Properties predicted by machine learning for known or invented materials (not simulated directly):

ML-DFT (r2SCAN) gives CeRu2As2 [I4/mmm] a transverse sound speed of 2.74 km/s.
ML-DFT (r2SCAN) predicts that Tl2PoSe3 [C2/m] has a cohesive energy of 2.63 eV/atom.
ML-r2SCAN+rVV10 shifted to the HSE06 gap gives Zn4TeS3 [Pmn2_1] an onset of direct absorption at 1 per μm of 2.90 eV.
ML-DFT (r2SCAN) gives BaAs2H2 [P-3m1] a mean phonon frequency of 508 cm-1.